Surrogate-model predictions for possibly hypothetical materials (not calculations)

Au2BiGaS4 (I-4), Au migration by the vacancy mechanism, charge: 1, path: the easiest by ML-r2SCAN on a learned potential's paths => barrier height for migration 0.51 eV
C16H14N2OS2 (C2), C vacancy diffusion, ion charge: 3, path: the easiest by ML-r2SCAN on a learned potential's paths => barrier height for migration 0.92 eV
MgNi7O16 (C2), O vacancy diffusion, path: the easiest by ML-r2SCAN on a learned potential's paths => barrier height for migration 1.68 eV
Mn3HgN (Pm-3m), N vacancy diffusion, path: the easiest by ML-r2SCAN on a learned potential's paths => barrier height for migration 2.71 eV